Estimates, from a fitted model

# ML-estimated ΔH_f [eV/atom]; ML-estimated highest phonon frequency [cm⁻¹]; ML-estimated thermal conductivity λ [W m⁻¹ K⁻¹]; ML-estimated melting point [K]; ML-estimated Debye temperature [K]
Cs$_{0.3}$Rb$_{1.7}$TiBr$_6$ | -1.73 270 0.48 828 131
Cs$_2$Ti$_{0.8}$Sn$_{0.2}$Br$_6$ [Fm-3m] | -1.70 258 0.38 844 118
MgSeO$_4$ | -1.67 976 5.2 1164 482
ScH3 | -0.52 1573 12 1218 708
Ir$_2$FeGe | -0.21 229 16 1544 259
V$_2$IrC | -0.56 616 27 2312 464
Zn$_2$N$_6$ | 0.43 2159 2.9 569 280
NiSb4 | -0.13 204 24 846 223
HfCdGaO$_4$F | -2.72 807 2.9 1818 368
La$_2$P$_2$C$_2$ | -0.88 1300 4.0 1741 308
LaTiTaFe$_2$O$_9$ | -2.80 847 2.4 1780 461
RbAgCl$_2$ | -1.44 177 0.57 709 161
BaReO$_3$ | -2.37 586 6.5 2106 415
ZrSi$_3$ | -0.56 415 29 1726 592
Au$_{0.75}$B$_{0.25}$CoO$_{2.985}$ [Pnma] | -1.03 951 4.9 1227 353
Hf$_5$In$_3$ | -0.30 213 5.8 1891 226